| formula | space group | theory | remark | result |
|---|---|---|---|---|
| Y24O33(PO4)2 | Pmn21 | ML-r²SCAN | - | electronic permittivity 3.7 |
| a-SiO2/silver oxide/a-HfO2 heterostructure | - | ML-r²SCAN | a learned potential made the glass; this method failed a lab check; the HfO2 is largely crystalline | threshold shift -0.95 V |